Machine-learning estimates, not calculations

estimated r2SCAN+rVV10 predicts that cubic TmAu(100) on top of α-Po(100) has an interfacial work of separation of 2.25 J/m².
estimated r2SCAN+rVV10 gives orthorhombic CuTe(001) on top of fcc Pd(111) an interfacial work of separation of 1.69 J/m².
estimated r2SCAN+rVV10 gives Pd(111) on an Al-terminated Ti₂AlN(0001) substrate (remark: this method has passed no lab check, and failed one on pairs that react) an interfacial work of separation of 4.63 J/m².
estimated r2SCAN+rVV10 gives Fm-3m ZrO2(111) on Fm-3m K2Se(111) an interfacial work of separation of 0.31 J/m².
estimated r2SCAN+rVV10 gives P6/mmm YB2(10-11) on Cmmm CdUO4(010) (remark: this method failed a lab check: work of separation) an interfacial work of separation of 2.25 J/m².
estimated r2SCAN+rVV10 gives tetragonal NbP(001) on top of fcc Cu(111) an interfacial work of separation of 3.88 J/m².
estimated r2SCAN+rVV10 predicts that tetragonal HfO₂(101) on top of cubic PrN(100) has an interfacial work of separation of 1.01 J/m².
estimated r2SCAN+rVV10 gives cubic TbHg(100) on top of tetragonal Sr₂TiO₄(001) (remark: this method failed a lab check: work of separation) an interfacial work of separation of 1.39 J/m².